Tl4Be3O5 (space group C2/c), at 300 K by ML-DFT (r2SCAN) => isotopically pure lattice thermal conductivity 0.91 W/(m K)
P4/mbm RbAlF4(001) on R-3 ZnTiO3(10-14), fit 2 by ML-r2SCAN+rVV10 with HSE06 band edges => valence offset (film less substrate) 0.47 eV
nickel in titanium at 600 K by ML-DFT (r2SCAN) => free energy of segregation to grain boundaries -0.63 eV
TlOsHf₄ (space group F-43m, #216) by ML-r2SCAN, from the Fermi surface => mean plasma frequency 1.80 eV
interface of In₀.₃₇₅Ga₀.₆₂₅As with AlAs₀.₃₁₂₅Sb₀.₆₈₇₅ (substrate: InP(110)) by ML-HSE06+SOC (remark: this method failed a lab check) => electron barrier from the first layer into the second 0.79 eV
hexagonal Al₅C₃N (0001)/tetragonal CdZnTe₂ (100) [zincblende (110)] by ML-r2SCAN+rVV10 with HSE06 band edges => valence offset (film less substrate) -0.09 eV
HfAl3 on GaSb(001) by ML-DFT (r2SCAN) => interface energy 1.09 J/m²
orthorhombic InGaN₂ (110) [wurtzite (10-10)] grown on tetragonal AgGaS₂ (101) by ML-r2SCAN+rVV10 (remark: this method failed a lab check) => work of separation 1.24 J/m²
Li2Fe2Ru2O9 (space group P3c1) by ML-DFT (r2SCAN) => static dielectric constant 34.0
AlCuNi₁₄ (space group Amm2, #38) by ML-DFT (r2SCAN) => formation energy -0.05 eV per atom
MgGa2GeN4 (space group I-42m), (101) surface, from the bulk band edges by ML-DFT (r2SCAN) => ionization potential 5.65 eV
amorphous Ge32Al10S33Te25 by an ML model of a learned potential => density 4.07 g/cm³